Rough figures, taken from calculations and perturbed at random.

Property: metastable donor ionization energy (+1/0); system: the oxygen self-interstitial complexed with the oxygen self-interstitial (O$_{\mathrm{i}}$–O$_{\mathrm{i}}$) in hafnium zirconate (No. 7, ordered alloy phase); approximate DFT-HSE06 value: 4.94 eV.
The approximate r²SCAN+rVV10 with HSE06 band edges result for the E$_c$(CdZnTe$_2$) - E$_c$(AlInP$_2$) of tetragonal CdZnTe$_2$(100) [zincblende (110)] on tetragonal AlInP$_2$(112) [zincblende (110)] is -0.5 eV.
For Zn migration by the interstitial mechanism in HfZrO4 (Pc, ordered ferroelectric, charge 0), the approximate DFT-r2SCAN (0 1 0) in-plane migration barrier (upper bound) is about 1.61 eV.
Approximate DFT-HSE06 puts the donor ionization energy (+1/0) for a substitutional magnesium impurity at the aluminum site complexed with a substitutional silicon impurity at the aluminum site (MgAl–SiAl) in theta-aluminum(III) oxide at about 6.45 eV.
Turning to Sn on Hf's site next to a vacancy of Hf in monoclinic HfO2 (P21/c) (remark: some electrons of Sn_Hf–v_Hf(-6) may be the host's own; Sn_Hf–v_Hf(-6) may not be converged; Sn_Hf–v_Hf can rearrange into a lower defect; the host may rearrange around Sn_Hf–v_Hf(-6)), the approximate DFT-HSE06 metastable trap depth E$_c$ − E$_t$ (−5/−6) amounts to 0.97 eV.
The work of separation with slabs frozen at the interface geometry that approximate DFT-r2SCAN assigns to AuSi on amorphous Al2O3 (remark: a learned potential made the glass) is about 1.18 J m-2.
In the case of I4/mmm Bi2O2Se(103) on I4/mmm Cs2HgO2(101), the E$_v$(Bi$_2$O$_2$Se) - E$_v$(Cs$_2$HgO$_2$) from approximate r²SCAN+rVV10 with HSE06 band edges is about 1.92 eV.
The value we adopt for the approximate DFT-HSE06 trap level E$_t$ − E$_v$ (+1/0) of F on O's site next to In on Hf's site in monoclinic HfO2 (P21/c) is 0.67 eV.
Q: What is the approximate r²SCAN (Ansatz, on a learned potential's structure, mesh ang: 32) mean segregation energy ΔE$_{seg}$ per point defect for a Σ5(210) grain boundary in Ir with Cl for its roomy atom? A: about -2.5 eV.
For a substitutional aluminum impurity at the zirconium site complexed with a substitutional titanium impurity at the hafnium site (AlZr–TiHf) in hafnium zirconate (No. 7, ordered alloy phase) (remark: the host may rearrange around Al_Zr–Ti_Hf(+1)), we find the approximate DFT-HSE06 trap level E$_t$ − E$_v$ (+1/0) to be 0.40 eV.
